Surrogate-model predictions for known or invented materials (not first-principles results).

- Pt2La (space group Fd-3m): ML-r2SCAN lowest plasmon 12 eV
- Al2Au4CuMg (space group R-3m): ML-r2SCAN lowest plasmon 13 eV